Surrogate-model predictions

formula	space group	case	theory	result
ZrO2	P42/nmc	Mn migration by the interstitial mechanism, tetragonal, charge 0	ML-estimated r2SCAN	migration barrier 1.78 eV
diamond cubic Si	Fd-3m	interstitial F next to interstitial Na	ML-predicted HSE06	binding energy (positive if they attract) (F_i(-1) + Na_i(+1) → F_i–Na_i(0)) 0.82 eV
anatase (titanium dioxide)	-	Beᵢ–Hᵢ	estimated HSE06	binding energy (positive if they attract) (Fermi level at the conduction band's bottom) -0.11 eV
4H-silicon carbide	P6₃mc	Mg(Si)–Nᵢ	ML-HSE06	binding energy (positive if they attract) (Mg_Si(-2) + N_i(0) → Mg_Si–N_i(-2)) 0.53 eV